Properties predicted by machine learning for real and hypothetical materials (not first-principles results):

[ML-r²SCAN+rVV10] amorphous Si0.606N0.394:H (6 at.% H, 2.709 g/cc) (remark: a learned potential made the glass): E_form = -0.6 eV/atom
[ML-DFT (r2SCAN)] cobalt-iron-boron glass (60 at.% Co, 6 at.% Fe and 34 at.% B) (remark: a learned potential made the glass): E_form = 0.0 eV/atom
[ML-r²SCAN+rVV10] amorphous Au53Si25Na22 oxide (remark: a learned potential made the glass): E_form = -1.7 eV/atom
[ML-r²SCAN+rVV10] amorphous Zr11Mg10.6Sn9.9In6.5O62 (remark: a learned potential made the glass): E_form = -2.6 eV/atom
[ML-r²SCAN+rVV10] amorphous Ti21.3Ta8.9Si1.6O68.2 (remark: a learned potential made the glass): E_form = -3.2 eV/atom
[ML-r²SCAN+rVV10] amorphous La21Zr11Si4.8O63.2 (remark: a learned potential made the glass): E_form = -3.7 eV/atom
[ML-r²SCAN+rVV10] amorphous Hf22.7Lu6.2Zr5.5O65.6 (remark: a learned potential made the glass): E_form = -3.7 eV/atom
[ML-r²SCAN+rVV10] amorphous silicon calcium aluminum oxynitride (Si₀.₄₈Ca₀.₃Al₀.₂₂O₁.₂₃₇N₀.₂₃₆) (remark: a learned potential made the glass): E_form = -2.9 eV/atom
[ML-r²SCAN+rVV10] amorphous hafnium-silicon-oxygen (68 at.% Hf, 20 at.% Si and 12 at.% O, 2.482 g/cc) (remark: a learned potential made the glass): E_form = -0.8 eV/atom
[ML-r²SCAN+rVV10] amorphous La40.4Ta2.6O37.1N20 (remark: a learned potential made the glass): E_form = -2.8 eV/atom
[ML-r²SCAN+rVV10] amorphous Al43Zr31Hf26 oxide (remark: a learned potential made the glass): E_form = -3.5 eV/atom
[ML-r²SCAN+rVV10] amorphous Hf19.6Y19.6O45N15.8 (remark: a learned potential made the glass): E_form = -3.2 eV/atom
[ML-r²SCAN+rVV10] amorphous Sn14.2W11Ge4.5O70.3 (remark: a learned potential made the glass): E_form = -1.9 eV/atom
[ML-r²SCAN+rVV10] amorphous hafnium-nitrogen-hydrogen (77 at.% Hf, 3 at.% N and 20 at.% H, 2.311 g/cc) (remark: a learned potential made the glass): E_form = -0.1 eV/atom
[ML-r²SCAN+rVV10] amorphous Ti22.5La10.1Nb2.1O65.3 (remark: a learned potential made the glass): E_form = -3.5 eV/atom
[ML-r²SCAN+rVV10] amorphous lanthanum-selenium-sulfur (37 at.% La, 23 at.% Se and 40 at.% S) (remark: a learned potential made the glass): E_form = -2.0 eV/atom
[ML-r²SCAN+rVV10] amorphous copper-hydrogen (83 at.% Cu and 17 at.% H, 2.653 g/cc) (remark: a learned potential made the glass): E_form = 0.3 eV/atom
[ML-r²SCAN+rVV10] amorphous Cu71Ge17Nb12 oxide (remark: a learned potential made the glass): E_form = -1.6 eV/atom
[ML-r²SCAN+rVV10] amorphous Zr15.1Al12.7P6.5O65.6 (remark: a learned potential made the glass): E_form = -3.3 eV/atom
[ML-DFT (r2SCAN)] amorphous cobalt-silicon-boron-carbon (20 at.% Co, 61 at.% Si, 15 at.% B and 4 at.% C) (remark: a learned potential made the glass): E_form = 0.1 eV/atom
[ML-r²SCAN+rVV10] amorphous C48H32Zr12B8 at 2.359 g/cm³ (remark: a learned potential made the glass): E_form = 0.1 eV/atom
[ML-r²SCAN+rVV10] amorphous Si15.6Hf13.5Ca6.4O64.5 (remark: a learned potential made the glass): E_form = -3.3 eV/atom
[ML-r²SCAN+rVV10] amorphous Ga48In23Zn20Si9 oxide (remark: a learned potential made the glass): E_form = -2.0 eV/atom
[ML-r²SCAN+rVV10] amorphous Ta26.7Al3.3O66.5N3.5 (remark: a learned potential made the glass): E_form = -3.0 eV/atom
[ML-r²SCAN+rVV10] amorphous Si63Ta20Ni9Al8 oxynitride with 25% N (remark: a learned potential made the glass): E_form = -2.4 eV/atom
[ML-DFT (r2SCAN)] amorphous W83Sr17 (remark: a learned potential made the glass): E_form = 0.6 eV/atom
[ML-r²SCAN+rVV10] amorphous Al53Ba31Si11Nb5 oxide (remark: a learned potential made the glass): E_form = -3.2 eV/atom
[ML-r²SCAN+rVV10] amorphous Al74Na26 oxide (remark: a learned potential made the glass): E_form = -3.0 eV/atom
[ML-r²SCAN+rVV10] amorphous Al65Si35 oxynitride with 49% N (remark: a learned potential made the glass): E_form = -2.1 eV/atom
[ML-r²SCAN+rVV10] amorphous Al71Mg20K9 oxide (remark: a learned potential made the glass): E_form = -3.1 eV/atom
[ML-r²SCAN+rVV10] amorphous Si38Bi11Se51 (remark: a learned potential made the glass): E_form = -0.3 eV/atom
[ML-DFT (r2SCAN)] cobalt-palladium-boron glass (62 at.% Co, 22 at.% Pd and 16 at.% B) (remark: a learned potential made the glass): E_form = 0.1 eV/atom